Estimates for ideal, clean interfaces

| Formula | Method | Ideal work of separation [J m⁻²] |
|---|---|---|
| P-4m2 Ga2AsP(100) [zincblende (110)] on I-42m Cu2CdGeSe4(001) | ML-estimated r2SCAN+rVV10 | 0.5 |